Learned estimates of DFT results for real and hypothetical materials

Calculations on the (001) surface of Ni3Si [Pnma] with ML-r²SCAN yield a workfunction of 4.82 eV.
With ML-r²SCAN, we obtain for Sc$_{3}$FeC$_{4}$ on a 6H-SiC(000-1) substrate an interfacial energy per unit area (γ$_{int}$) of 1.62 J m-2.
Calculations on a single Ti ↔ Ca site swap in Ca$_{3}$TiO$_{5}$ [P6$_{3}$/mmc, no. 194] (charge: 0) with ML-r²SCAN yield a swap energy ΔE$_{swap}$ for two nearby atoms of 1.84 eV.
Calculations on Pm-3m ScPd3(100) on P42/nmc Zn3P2(100) with ML-r²SCAN+rVV10 with HSE06 band edges (remark: this method failed a lab check) yield an E$_{c}$ − E$_{F}$ at the interface of 0.83 eV.